Estimated by a model fitted to DFT

Formula  Method  Remark  Work of separation [J/m²]
iron platinum (001) (P4/mmm)/Co₂MnSn(110) (Fm3̄m) interface  estimated r2SCAN+rVV10  -  4.42
Zr₃AlN(001) (Cmcm)/lanthanum hexaboride (111) (Pm3̄m) interface  estimated r2SCAN+rVV10  -  2.24
ruthenium aluminide (100) (Pm3̄m)/LaMg₂(100) (Fd3̄m) interface  estimated r2SCAN+rVV10  -  3.8
potassium zinc fluoride (110) (Pm3̄m)/RbYS₂(101̄4) (R3̄m) interface  estimated r2SCAN+rVV10  -  0.54
yttrium dihydride (111) (Fm3̄m)/gallium nitride (110) (F4̄3m) interface  estimated r2SCAN+rVV10  this method failed a lab check: work of separation  2.05
TiRu(100) (Pm3̄m)/BaSiN₂(010) (Cmce) interface  estimated r2SCAN+rVV10  this method failed a lab check: work of separation  1.18
calcium molybdate (001) (I4₁/a)/magnesium sulfide (100) (Fm3̄m) interface  estimated r2SCAN+rVV10  -  1.04
Fm-3m PaN(100) on Cmcm TiSi2(001)  estimated r2SCAN+rVV10  -  2.25
Nb₃S₄(101̄0) (P6₃/m)/silver(110) (Fm3̄m) interface  estimated r2SCAN+rVV10  -  1.41
molybdenum monocarbide (112̄0) (P6̄m2)/V₃Sb(110) (Pm3̄n) interface  estimated r2SCAN+rVV10  -  5.77
cadmium(0001) (P6₃/mmc)/MgO₂H₂(0001) (P3̄m1) interface  estimated r2SCAN+rVV10  this method failed a lab check: work of separation  0.32
calcium carbonate (0001) (R3̄c)/selenium dioxide (100) (P4₂/mbc) interface  estimated r2SCAN+rVV10  -  0.82
R-3m CaCN2(01-12) on I41/a SrZnF4(001)  estimated r2SCAN+rVV10  -  0.83
SrHg(111) (Pm3̄m)/RuAl₂(001) (Fddd) interface  estimated r2SCAN+rVV10  this method failed a lab check: work of separation  1.93
CoAl(110) on LaInO3(001) (orthorhombic perovskite structure)  estimated r2SCAN+rVV10  this method failed a lab check: a work of adhesion's change between two substrates  2.29
Pm-3m NbRh3(110) on Pm-3m YMg(100)  estimated r2SCAN+rVV10  -  4.47
Ta₆S(100) (C2/c)/titanium(0001) (P6₃/mmc) interface  estimated r2SCAN+rVV10  -  4.12
Pm-3m SmRh(111) on Fm-3m Al(111)  estimated r2SCAN+rVV10  -  3.45
calcium sulfide (100) (Fm3̄m)/barium zinc oxysulfide (010) (Cmcm) interface  estimated r2SCAN+rVV10  -  0.51
Hf₃AlN(021) (Cmcm)/Cu₃Al(100) (Pmmn) interface  estimated r2SCAN+rVV10  -  3.52
niobium nitride (101̄1) (P6̄m2)/PtSn(101̄1) (P6₃/mmc) interface  estimated r2SCAN+rVV10  -  3.14
iron platinum (001) (P4/mmm)/BaAg₂(011) (Imma) interface  estimated r2SCAN+rVV10  -  2.12
TaMoN(001) (P4/nmm)/tantalum nitride (101̄1) (P6̄m2) interface  estimated r2SCAN+rVV10  -  2.83
Im-3m W(110) on Pnma Pt3Ge2(100)  estimated r2SCAN+rVV10  -  4.24
YIr₂(110) (Fd3̄m)/SnSb₂Te₄(0001) (R3̄m) interface  estimated r2SCAN+rVV10  this method failed a lab check: work of separation  2.32
AuZn(100) (Pm3̄m)/HZO(001) (P2₁) [ferroelectric hafnia (100)] interface  estimated r2SCAN+rVV10  this method failed a lab check: work of separation  1.23
ThRh₃(110) (Pm3̄m)/KTbS₂(101̄4) (R3̄m) interface  estimated r2SCAN+rVV10  this method failed a lab check: work of separation  1.95
Nb₅N₆(0001) (P6₃/mcm)/zinc metasilicate (100) (C2/c) interface  estimated r2SCAN+rVV10  this method failed a lab check: work of separation  3.3
Ti₃AlC(111) (Pm3̄m)/V₃Ge(111) (Pm3̄n) interface  estimated r2SCAN+rVV10  -  4.56
FeNi₃(110) (Pm3̄m)/dicobalt silicide (001) (Pnma) interface  estimated r2SCAN+rVV10  -  5.52
sodium(100) (Im3̄m)/cobalt monogermanide (110) (C2/m) interface  estimated r2SCAN+rVV10  -  1.52
I41/amd Sn(101) on I4/mmm Ba2PbO4(110)  estimated r2SCAN+rVV10  this method failed a lab check: work of separation  1.22